Estimates, from a fitted model

compound | ML-estimated thermal conductivity [W/m·K]
MgSiN2Y0.014Yb0.006O0.03, 17.0
CuAs₂, 12.7
GdPt₀.₂Mn₁.₈P₂, 2.66
Sr2RuS4, 1.28
Ag₂MgFe₀.₀₃In₀.₉₇F₇, 1.41
KFeTi₂O₆, 3.40
GaF, 6.7
cubic Zr₀.₉₂La₀.₀₈O₁.₉₂₆ (Fm3̄m), 3.43
Cs₄IrPdCl₁₂, 0.71
Mg2Si0.73Ge0.27, 4.01
Ba₃TiCd₃Fe₄F₂₇, 1.49
monoclinic Sc₀.₀₈Yb₁.₉₂Si₂O₇ (C2/m), 4.64
cubic HfPdSb (F4̄3m), 5.5
NbInPd, 7.0
Ca₅FeAs₃O₁₃F₂, 2.39
As₀.₉P₀.₁I₃, 0.56
Cd(YTe₂)₂, 1.37
PtCe₄P₁₂, 2.46
Ce3Ge16Rh4, 11.2
Al₁.₂CdFe₀.₈O₄, 5.1
Li2HfZn2Te9, 0.83
Li₃Tl₂S₂, 1.56
HfMg₂P₂, 7.1
LaCuSCl₂, 0.83
Cs₀.₉₇Rb₀.₀₃Br, 0.79
In₃Sn₆Sb₃As₄, 11.8
Ag₃GdBi₂, 11.1
Sr₂MnSO₆, 1.94
tetragonal LaBiTe (P4/nmm), 11.4
Yb0.97Mn0.03Sb4P2, 3.94
RbLu(WO₄)₂, 2.71
SrZrNb₂S₈, 1.28